Machine-learning estimates, not calculations

When a complex of Cl in an interstitial position and H in an interstitial position in zinc-blende aluminum arsenide is calculated with surrogate HSE06 (remark: shallow levels aren't counted), the (2−/0) CTL above the VBM is 1.82 eV.
We ran estimated HSE06 on a complex of Bi at the Si position and Ge at the Si position in 4H-silicon carbide (remark: shallow levels aren't counted) and found that its (−/+) CTL above the VBM is 2.43 eV.
We ran ML-estimated HSE06 on a complex of a substitutional F dopant and a substitutional W dopant in diamond-cubic germanium (remark: shallow levels aren't counted) and found that its acceptor ionization energy (−/0) is 0.65 eV.
When Sc on In's site next to interstitial N in zinc-blende InP (space group F-43m) is calculated with surrogate HSE06 (remark: shallow levels aren't counted), the (0/+) CTL above the VBM is 0.52 eV.
We ran estimated HSE06 on a complex of Ba at the Ga position and Se at the P position in zinc-blende gallium phosphide (remark: shallow levels aren't counted) and found that its (0/+) CTL above the VBM is 0.19 eV.
We ran ML-HSE06 on a complex of a substitutional Ag dopant and a substitutional Zn dopant in diamond cubic silicon (remark: shallow levels aren't counted) and found that its (0/+) CTL above the VBM is 0.09 eV.
When a complex of Mo at the Ga position and Mo at the Ga position in β-gallium(III) oxide is calculated with ML-estimated HSE06 (remark: shallow levels aren't counted), the (0/+) CTL above the VBM is 3.07 eV.
We ran ML-estimated HSE06 on a complex of La at the Zr position and the O self-interstitial in monoclinic zirconium dioxide (space group P2₁/c) (remark: shallow levels aren't counted) and found that its (−/+) CTL above the VBM is 1.29 eV.
We ran ML-estimated HSE06 on a complex of I at the N position and a vacancy on the N sublattice in wurtzite gallium nitride (space group P6₃mc) (remark: shallow levels aren't counted) and found that its (+/2+) CTL above the VBM is 2.2 eV.
When Sc on Si's site next to a vacancy of N in β-Si3N4 (space group P63/m) is calculated with ML-estimated HSE06 (remark: shallow levels aren't counted), the acceptor ionization energy (−/0) is 3.3 eV.
We ran ML-HSE06 on a complex of C at the O position and F at the O position in hexagonal lanthana (space group P3̄m1) (remark: shallow levels aren't counted) and found that its (0/+) CTL above the VBM is 2.98 eV.
We ran surrogate HSE06 on La on Si's site next to Sr on Si's site in Si2N2O (space group Cmc21) (remark: shallow levels aren't counted) and found that its (2−/−) CTL above the VBM is 2.83 eV.
When a complex of As at the N position and Li at the Al position in wurtzite aluminum nitride (space group P6₃mc) is calculated with ML-HSE06 (remark: shallow levels aren't counted), the (0/+) CTL above the VBM is 1.93 eV.
We ran ML-HSE06 on a complex of F at the Sb position and a Ga-on-Sb antisite defect in zinc-blende gallium antimonide (remark: shallow levels aren't counted) and found that its (2−/0) CTL above the VBM is 0.6 eV.
When F on O's site next to Nb on Hf's site in monoclinic HfO2 (space group P21/c) is calculated with ML-estimated HSE06 (remark: shallow levels aren't counted), the (0/+) CTL above the VBM is 4.12 eV.
When a complex of an As-on-Ga antisite defect and Cl at the As position in zinc-blende gallium arsenide is calculated with estimated HSE06 (remark: shallow levels aren't counted), the (0/+) CTL above the VBM is 0.92 eV.
When a complex of C at the O position and Cu in an interstitial position in sapphire (aluminum oxide) is calculated with surrogate HSE06 (remark: shallow levels aren't counted), the (0/+) CTL above the VBM is 3.66 eV.
When Hf on B's site next to interstitial H in BN (space group F-43m) is calculated with ML-predicted HSE06 (remark: shallow levels aren't counted), the (0/2+) CTL above the VBM is 2.8 eV.
We ran estimated HSE06 on Be on C's site next to interstitial Li in C (space group Fd-3m) (remark: shallow levels aren't counted) and found that its acceptor ionization energy (−/0) is 1.23 eV.
When a complex of Ti at the Si position and Cl in an interstitial position in zircon-type hafnium silicate is calculated with ML-estimated HSE06 (remark: shallow levels aren't counted), the acceptor ionization energy (−/0) is 3.75 eV.
We ran ML-predicted HSE06 on a complex of C at the O position and Cu in an interstitial position in anatase (titanium dioxide) (remark: shallow levels aren't counted) and found that its (3+/5+) CTL above the VBM is 2.96 eV.
When a complex of Lu at the Ce position and W at the Ce position in ceria (cerium dioxide) (space group Fm3̄m) is calculated with estimated HSE06 (remark: shallow levels aren't counted), the (+/2+) CTL above the VBM is 0.56 eV.
We ran ML-HSE06 on a complex of Se at the O position and H in an interstitial position in rock-salt magnesium oxide (remark: shallow levels aren't counted) and found that its (+/2+) CTL above the VBM is 0.52 eV.
When a complex of B at the Hf position and Si at the Hf position in ordered Hf₀.₅Zr₀.₅O₂ (space group Pc) (atomically ordered alloy) is calculated with ML-estimated HSE06 (remark: shallow levels aren't counted), the acceptor ionization energy (−/0) is 1.18 eV.